Neural-network predictions for possibly hypothetical materials (not first-principles results):

[ML-r2SCAN+rVV10 with HSE06 band edges] Pm-3m KMgF3(100)/Cm AlGa3N4(010) [wurtzite (11-20)] heterojunction: valence band discontinuity ΔEv (positive if higher in the film) = -4.2 eV
[an ML model of the study of a defect (r2SCAN+rVV10, against HSE06's band edges)] rhombohedral As2Se2O [#166], H_i (remark: further charges may be stable): ΔEf of the defect at midgap under optimal growth conditions for its formation = 1.0 eV
[ML-r2SCAN] rhombohedral Bi4CO [#166]: shear modulus of elasticity = 16 GPa
[ML-r2SCAN] cubic Nb12Co [#204]: shear modulus of elasticity = 46 GPa